Estimated by a model fitted to DFT

crystal & space group & system & method & remark & result \\
\hline
InGaZnO4 & P2/m & interstitial Na next to interstitial O, an ordered alloy & estimated hybrid DFT (HSE06) & - & E$_{bind}$ (energy released on pairing) for (Na$_{\mathrm{i}}$–O$_{\mathrm{i}}$)$^{-}$ from Na$_{\mathrm{i}}^{+}$ + O$_{\mathrm{i}}^{2-}$ 1.28 eV \\
rutile tin(IV) oxide & P4$_{2}$/mnm & substitutional tungsten on the tin site neighboring substitutional sulfur on the oxygen site (W$_{\mathrm{Sn}}$–S$_{\mathrm{O}}$) & ML-estimated hybrid DFT (HSE06) & - & E$_{bind}$ (energy released on pairing) for E$_{F}$ at the CBM 0.37 eV \\
monoclinic HfO2 & P21/c & Al on Hf's site next to K on Hf's site & estimated hybrid DFT (HSE06) & shallow levels aren't counted & (2-/-) level relative to the valence band maximum 1.36 eV \\
BeO & P63mc & Br migration by the interstitial mechanism, wurtzite, charge +3 & ML-DFT (r2SCAN) & - & migration barrier 2.53 eV \\
α-aluminum(III) oxide & R$\bar{3}$c & hydrogen interstitial neighboring substitutional tungsten on the aluminum site (H$_{\mathrm{i}}$–W$_{\mathrm{Al}}$) & ML-hybrid DFT (HSE06) & shallow levels aren't counted & (-/0) level's depth below the conduction band minimum 2.14 eV \\
CaF2 & Fm-3m & C on F's site next to a vacancy of F & ML-estimated hybrid DFT (HSE06) & shallow levels aren't counted & (2+/4+) level relative to the valence band maximum 3.71 eV \\
zinc telluride (ZnTe) & - & hafnium diffusing interstitially, q = +3 & ML-predicted DFT (r2SCAN) & - & migration barrier 1.63 eV \\
2H-WS2 & P63/mmc & C on S's site next to interstitial Na & ML-estimated hybrid DFT (HSE06) & - & E$_{bind}$ (energy released on pairing) for E$_{F}$ at the VBM 0.26 eV \\
tetragonal strontium titanium trioxide & - & hydrogen interstitial neighboring substitutional tin on the titanium site (H$_{\mathrm{i}}$–Sn$_{\mathrm{Ti}}$) & surrogate hybrid DFT (HSE06) & - & E$_{bind}$ (energy released on pairing) for (Sn$_{\mathrm{Ti}}$–H$_{\mathrm{i}}$)$^{+}$ from Sn$_{\mathrm{Ti}}^{0}$ + H$_{\mathrm{i}}^{+}$ -0.12 eV \\
2H-moly disulfide & - & substitutional nitrogen on the sulfur site neighboring substitutional lithium on the molybdenum site (N$_{\mathrm{S}}$–Li$_{\mathrm{Mo}}$) & ML-estimated hybrid DFT (HSE06) & - & E$_{bind}$ (energy released on pairing) for (Li$_{\mathrm{Mo}}$–N$_{\mathrm{S}}$)$^{3-}$ from Li$_{\mathrm{Mo}}^{2-}$ + N$_{\mathrm{S}}^{-}$ -0.37 eV \\
zinc-blende ZnS & F$\bar{4}$3m & hydrogen interstitial neighboring substitutional nickel on the zinc site (H$_{\mathrm{i}}$–Ni$_{\mathrm{Zn}}$) & ML-estimated hybrid DFT (HSE06) & - & E$_{bind}$ (energy released on pairing) for (Ni$_{\mathrm{Zn}}$–H$_{\mathrm{i}}$)$^{2-}$ from Ni$_{\mathrm{Zn}}^{-}$ + H$_{\mathrm{i}}^{-}$ 0.12 eV \\
gallium monoarsenide (GaAs) & - & vanadium interstitial neighboring a cobalt interstitial & estimated hybrid DFT (HSE06) & - & E$_{bind}$ (energy released on pairing) for E$_{F}$ at midgap 0.02 eV \\
gallium mononitride (GaN) & - & sodium interstitial neighboring substitutional scandium on the gallium site (Na$_{\mathrm{i}}$–Sc$_{\mathrm{Ga}}$) & ML-estimated hybrid DFT (HSE06) & - & E$_{bind}$ (energy released on pairing) for (Sc$_{\mathrm{Ga}}$–Na$_{\mathrm{i}}$)$^{+}$ from Sc$_{\mathrm{Ga}}^{0}$ + Na$_{\mathrm{i}}^{+}$ 0.11 eV \\
hafnium zirconate (HfZrO$_{4}$) & Pc & substitutional lithium on the zirconium site neighboring substitutional lithium on the hafnium site (Li$_{\mathrm{Zr}}$–Li$_{\mathrm{Hf}}$), ordered alloy phase & ML-hybrid DFT (HSE06) & shallow levels aren't counted & (4-/2-) level's depth below the conduction band minimum 3.54 eV \\
monoclinic ZrO2 & P21/c & B on Zr's site next to Y on Zr's site & ML-estimated hybrid DFT (HSE06) & - & E$_{bind}$ (energy released on pairing) for neutral defects 1.56 eV \\
low quartz (silicon(IV) oxide) & - & oxygen self-interstitial neighboring substitutional fluorine on the oxygen site (O$_{\mathrm{i}}$–F$_{\mathrm{O}}$) & ML-predicted hybrid DFT (HSE06) & - & E$_{bind}$ (energy released on pairing) for (F$_{\mathrm{O}}$–O$_{\mathrm{i}}$)$^{+}$ from F$_{\mathrm{O}}^{+}$ + O$_{\mathrm{i}}^{0}$ 0.71 eV \\